Approximate values: calculated results with some random noise added.

The short answer is that the approximate r2SCAN+rVV10 with HSE06 band edges valence offset (film less substrate) for P63/mmc YCuO2(11-20) on Ima2 Sr2In2O5(100) is -0.6 eV.
What does approximate r2SCAN+rVV10 with HSE06 band edges give for the valence offset (film less substrate) of CaZrO₃ (010) [Pnma] on FeP₂ (101) [Pnnm]? about -2.32 eV.
For CaPtO₃ (010) [Cmcm] on WS₂ (0001) [P6₃/mmc], approximate r2SCAN+rVV10 with HSE06 band edges gives the valence offset (film less substrate) as 0.12 eV.
The value we adopt for the approximate r2SCAN+rVV10 with HSE06 band edges valence offset (film less substrate) of Pnma GeS(001) on Pbca HfO2(010) is 3.44 eV.
The valence offset (film less substrate) that approximate r2SCAN+rVV10 with HSE06 band edges assigns to LaAlO₃ (101̄4) [R3̄c] on InGaSb₂ (100) [P4̄m2] [zincblende (110)] is -3.7 eV.
For the valence offset (film less substrate) for P43212 Y2Ge2O7(100) on P63/mmc SrIn2P2(0001), the approximate r2SCAN+rVV10 with HSE06 band edges value is -4.0 eV.
